1. GaHf4S3 (space group P63/mmc, no. 194): ML-r²SCAN plasma energy ħω_p (r2SCAN) 3.6 eV